1. TaN(10-11) (P-6m2) contact to Ge(110) (Fd-3m): ML-r²SCAN+rVV10 with HSE06 band edges (remark: this method failed a lab check) n-SBH 0.73 eV
2. Fd-3m Ti2C(111) on Pnma MoO3(100): ML-r²SCAN+rVV10 with HSE06 band edges (remark: this method failed a lab check) n-SBH 0.18 eV
3. ThRh3(110) (Pm-3m) contact to K2Te(111) (Fm-3m): ML-r²SCAN+rVV10 with HSE06 band edges (remark: this method failed a lab check) n-SBH 0.38 eV
4. P-6m2 LiPd(10-11) on P-1 HfZrO4(110) [baddeleyite (110)], fit 2: ML-r²SCAN+rVV10 with HSE06 band edges (remark: this method failed a lab check) n-SBH 1.39 eV